Estimated by a model fitted to DFT

* interface between TiN(001) and Mo2N(100) (anti-anatase structure): estimated r2SCAN+rVV10 (remark: this method has passed no lab check, and failed one on pairs that react) interfacial cleavage energy 3.54 J/m^2
* tetragonal W2B(001)/tetragonal BiOBr(001) interface: estimated r2SCAN+rVV10 (remark: this method failed a lab check: work of separation) work of separation (WoS) 0.76 J/m^2
* hexagonal Ti3Se4(10-10)/cubic GaAs(110) interface: estimated r2SCAN+rVV10 (remark: this method failed a lab check: work of separation) work of separation (WoS) 1.01 J/m^2
* β-Mo2N(001)/zinc-blende AlSb(100) interface: estimated r2SCAN+rVV10 (remark: this method failed a lab check: work of separation) work of separation (WoS) 2.21 J/m^2
* cubic TaN(100)/hexagonal LaCu2(10-11) interface: estimated r2SCAN+rVV10 work of separation (WoS) 1.95 J/m^2
* L12 ScRh3(100)/hexagonal FeSn(0001) interface: estimated r2SCAN+rVV10 work of separation (WoS) 4.37 J/m^2
* interface between Pb(001) and YAlO3(010) (orthorhombic perovskite structure): estimated r2SCAN+rVV10 (remark: this method failed a lab check: a work of adhesion's change between two substrates) interfacial cleavage energy 1.11 J/m^2
* hexagonal ZrB2(10-11)/hexagonal TaSi2(10-11) interface: estimated r2SCAN+rVV10 work of separation (WoS) 3.52 J/m^2
* F-43m TaRuSb(110) on C2/m Al2O3(100): estimated r2SCAN+rVV10 work of separation (WoS) 0.62 J/m^2
* orthorhombic Y3Ge5(001)/tetragonal Rb2HgO2(001) interface: estimated r2SCAN+rVV10 (remark: this method failed a lab check: work of separation) work of separation (WoS) 0.33 J/m^2
* interface between NiAl(110) and PbO(001) (litharge structure): estimated r2SCAN+rVV10 (remark: this method failed a lab check: a work of adhesion's change between two substrates) interfacial cleavage energy 0.56 J/m^2
* orthorhombic SrSn(111)/L12 ScRh3(110) interface: estimated r2SCAN+rVV10 work of separation (WoS) 2.87 J/m^2
* orthorhombic Fe3Al2Si4(001)/tetragonal MoSi2(101) interface: estimated r2SCAN+rVV10 work of separation (WoS) 3.67 J/m^2
* Ag(111) on PdSi(011) (MnP structure): estimated r2SCAN+rVV10 (remark: this method has passed no lab check, and failed one on pairs that react) interfacial cleavage energy 2.1 J/m^2
* C15 NdPt2(110)/cubic MgPd(110) interface: estimated r2SCAN+rVV10 work of separation (WoS) 2.61 J/m^2
* cubic Mo3Si(111)/cubic BAs(111)B interface: estimated r2SCAN+rVV10 (remark: this method failed a lab check: work of separation) work of separation (WoS) 3.81 J/m^2
* orthorhombic AlInN2(010) [wurtzite (10-10)]/cubic C(110) interface: estimated r2SCAN+rVV10 work of separation (WoS) 2.7 J/m^2
* cubic NiAl(110)/cubic InAs(110) interface: estimated r2SCAN+rVV10 (remark: this method failed a lab check: work of separation) work of separation (WoS) 1.32 J/m^2
* interface between Os(0001) and MoSi2(001) (molybdenum disilicide structure): estimated r2SCAN+rVV10 (remark: this method has passed no lab check, and failed one on pairs that react) interfacial cleavage energy 4.74 J/m^2
* P4/nmm CaHBr(001) on Fm-3m LiCl(100): estimated r2SCAN+rVV10 work of separation (WoS) 0.19 J/m^2
* cubic TiC(100)/cubic TiRu(110) interface: estimated r2SCAN+rVV10 work of separation (WoS) 3.63 J/m^2
* orthorhombic Ru4Si3(001)/cubic ScS(100) interface: estimated r2SCAN+rVV10 work of separation (WoS) 2.01 J/m^2
* interface between CuZn(110) and ZrC(110) (rock salt structure): estimated r2SCAN+rVV10 (remark: this method has passed no lab check, and failed one on pairs that react) interfacial cleavage energy 3.25 J/m^2
* orthorhombic ThS2(001)/cubic C(111) interface: estimated r2SCAN+rVV10 work of separation (WoS) 2.52 J/m^2